A fitted model's guesses for known or invented materials (not calculations)

When Bi2 Ca4 S1 [I4/mmm, tetragonal] is calculated with ML-r2SCAN+rVV10, the estimated bandgap energy is 1.03 eV. We ran ML-r2SCAN+D4 on Bi6 Se1 Si1 Sn6 Te16 [P1, triclinic] and found that its estimated bandgap energy is 0.49 eV. When Au1 Ba2 I3 [P21/m, monoclinic] is calculated with ML-DFT-r2SCAN, the estimated bandgap energy is 1.63 eV. We ran ML-r2SCAN+rVV10 on Cl1 F4 Rb5 [C2/m, monoclinic] and found that its estimated bandgap energy is 5.66 eV. When Ag10 Ga1 Ge1 Sr1 [Cmcm, orthorhombic] is calculated with ML-DFT-r2SCAN, the estimated bandgap energy is 0.00 eV. When C12H16Br2O2 [P-1, triclinic] is calculated with ML-r2SCAN+rVV10, the estimated bandgap energy is 3.46 eV. We ran ML-DFT-r2SCAN on Au3 Ir3 Mg2 Pb12 Sb1 [Cc, monoclinic] and found that its estimated bandgap energy is 0.00 eV. When Al2 Cu1 Fe6 Ru1 Ti4 [C2/m, monoclinic] is calculated with ML-DFT-r2SCAN, the estimated bandgap energy is 0.00 eV.